Read every value below as a machine-learned estimate of what the stated method would give, not as a calculation or measurement. Some random noise has been added.

Turning to interstitial Cr added to the SbV complex in germanium, the ML-HSE06 neutral-interstitial binding energy amounts to 3.0 eV.
The value we adopt for the ML-r2SCAN work of separation of Ru(0001)/Nb2O5(111) (B-type pentoxide structure) with 4.0 atoms/nm² of O between film and substrate (remark: not checked against measurements) is 0.4 J/m2.
We consider a single Ni atom replacing Si and interstitial Na in adjacent positions in the silicon lattice, for which the ML-HSE06 pairing energy (isolated neutral defects minus neutral pair, positive if bound) is 1.8 eV.
Estimated relaxed work of separation (impurity left on the energetically preferred surface) for the Ta(110)/tetragonal zirconia-type ZrO2(101) boundary decorated with O impurities at 7.3e14 cm⁻² (remark: not checked against measurements) (ML-r2SCAN): 1.2 J/m2.
What does ML-r2SCAN give for the bulk-to-interface segregation energy of a substitutional As atom at the interface that Si(001) forms with Zr6FeAl2 (remark: an idealized interface)? -1.68 eV.
The value we adopt for the ML-r2SCAN best-site segregation energy (interface minus semiconductor interior) of substitutional Sb on the Si site placed at the ZrGe2-on-SiGe(001) interface (remark: an idealized interface) is about -0.9 eV.
The table lists the ML-HSE06 overall cluster binding energy (all species neutral, positive when more stable than the fully separated parts) for a vacancy whose nearest neighbours include one In and three Mg in silicon as 6.5 eV.
System: a defect pair in SiGe with the In_Ge substitutional defect next to one N atom in an interstitial position; functional: ML-HSE06; binding energy (drop in energy from two distant neutral defects to one neutral pair): about 1.5 eV.
Method: ML-r2SCAN+rVV10; property: relaxed interfacial work of separation; structure: rock salt-type TaN(110) covered first with 0.83 ML of F and then with W(110) (remark: this method has passed no lab check, and failed one on pairs that react); value: about 0.62 J/m2.
When an interstitial Ti atom at the interface of amorphous In0.8Nb0.2O1.7 on Si(001) (remark: an idealized interface; a learned potential made the glass) is treated with ML-r2SCAN, the segregation energy is about -1.5 eV.
In the case of Mg on a host lattice site at the interface between amorphous La2O3 and Si(001) (remark: an idealized interface; a learned potential made the glass), the interface segregation energy from ML-r2SCAN is about -1.44 eV.
With the ML-r2SCAN functional, the segregation energy (dopant energy at the best interface site minus that inside the semiconductor) for a single Pt interstitial in the interfacial region of NbRh3/Si(001) (remark: an idealized interface) works out to -2.0 eV.
This section concerns the Sb(0001)/KMgF3(110) (cubic perovskite structure) junction incorporating 3.0e14 atoms/cm² of C (remark: not checked against measurements), whose relaxed work of separation in ML-r2SCAN is 0.0 J/m².
Modelling interstitial Ti held at a complex of one vacancy and four Bi on adjoining lattice sites in Ge with ML-HSE06, one finds that the incremental binding energy (separate cluster and interstitial minus the combined complex, all neutral) is about 1.0 eV.
